Estimated by a model fitted to DFT

* Fm-3m Cu(110) on Pnma CuSbS2(001): ML-estimated r²SCAN+rVV10 (remark: this method failed a lab check: work of separation) work of separation 1.4 J/m^2
* ilmenite-type CaSnO3 (01-12) with a Ni3S2 (10-11) overlayer: ML-estimated r²SCAN+rVV10 (remark: this method failed a lab check: work of separation) work of separation 1.13 J/m^2
* Pnma SnSe(100) on R-3m RbTmS2(10-14): ML-estimated r²SCAN+rVV10 work of separation 0.63 J/m^2
* HoMg (100) with a ScB12 (111) overlayer: ML-estimated r²SCAN+rVV10 work of separation 4.33 J/m^2
* P42/mnm MoO2(101) on P3121 AlPO4(10-10): ML-estimated r²SCAN+rVV10 (remark: this method failed a lab check: work of separation) work of separation 1.4 J/m^2
* CaCl2 (010) with a Rb2Te (111) overlayer: ML-estimated r²SCAN+rVV10 work of separation 0.15 J/m^2
* Pbca HfO2(010) on R-3c CaCO3(10-14): ML-estimated r²SCAN+rVV10 work of separation 1.33 J/m^2
* Sb (0001) coating on TiO2 (101) (rutile structure): ML-estimated r²SCAN+rVV10 (remark: this method failed a lab check: a work of adhesion's change between two substrates) work of separation 0.3 J/m^2
* P63/mmc Ti(0001) on P42/mnm IrO2(100): ML-estimated r²SCAN+rVV10 work of separation 7.37 J/m^2
* CuInS2 (101) with a HfSi (001) overlayer: ML-estimated r²SCAN+rVV10 (remark: this method failed a lab check: work of separation) work of separation 1.45 J/m^2
* Fd-3m Bi2Sn2O7(110) on P63/mmc LiO(11-20): ML-estimated r²SCAN+rVV10 work of separation 0.86 J/m^2
* ZrPtGe (100) with a Ti5Te4 (100) overlayer: ML-estimated r²SCAN+rVV10 work of separation 1.8 J/m^2